# Output of a DFT surrogate

ML-G0W0 with spin-orbit coupling run on ordered Lu2ZnTe2.4Se1.6 [P-1, #2] finished: estimated band gap = 1.8 eV
ML-r²SCAN+rVV10 run on Rb2KEuCl6 [Fm-3m, #225] finished: estimated band gap = 0.5 eV
ML-HSE run on kotoite (Mg3(BO3)2), N dopant on an O site (remark: further charges may be stable) finished: (−1/0) acceptor level above the valence band = 2.9 eV
ML-r²SCAN run on W [Pm-3n, #223], Co at infinite dilution finished: heat of solution with respect to the pure elemental solute = 0.8 eV
ML-r²SCAN+rVV10 run on Li2SnSe3 [Cc], temperature: 300 finished: r2SCAN-BTE orientationally averaged lattice thermal conductivity at 300 K in the isotopically pure limit = 3.2 W/m-K
ML-r²SCAN run on MnZnAl2 [I4/mmm, #139] finished: estimated band gap = 0.0 eV
ML-r²SCAN+rVV10 run on CoSi2 (111)/ML ZrS2 junction finished: unrelaxed interfacial cleavage energy = 0.6 J/m2
an ML model of a learned potential run on amorphous Ga–As–Se (9 at.% Ga, 18 at.% As and 73 at.% Se) finished: dens. = 4.3 g cm⁻³
ML-G0W0 with spin-orbit coupling run on Eu2Mo4O15 [P-4n2] finished: estimated band gap = 3.5 eV
ML-r²SCAN+rVV10 run on In2TeSe5 [P-1], (100) surface finished: surface energy = 0.2 J/m2
ML-r²SCAN+rVV10 run on Cs2LaNdZnTe5 [P21/c, #14] finished: hole effective mass m_p* = 0.7 m_0
ML-r²SCAN+U run on NiMn2WO6 [R3] finished: m_e* = 4 m_0
ML-r²SCAN+rVV10 with HSE06 band edges run on Ca4As2O (001) (I4/mmm) with a Ta2O5 (110) (C2/c) overlayer finished: valence band offset ΔE_v (positive if lower in Ca4As2O) = -3.7 eV
an ML model of a learned potential run on amorphous Y39Al37Sb24 oxide finished: dens. = 4.4 g cm⁻³
ML-r²SCAN+rVV10 run on amorphous SiH (atomic ratio Si:H = 91:9, ρ = 2.382 g/cm³) (remark: a learned potential made the glass) finished: modulus of elasticity = 114 GPa
ML-r²SCAN and r²SCAN+rVV10 run on MgGaBr3 [Pnma, #62] finished: static dielectric constant κ = 20